# Estimates from a network trained on simulations for real and hypothetical materials (not simulated directly)

Br2 F5 Li2 Rb3 Sn1 (space group No. 11); ML-HSE06; estimated band gap 4.74 eV
CuW2O6 (space group Pnnm); ML-HSE06; estimated band gap 0.16 eV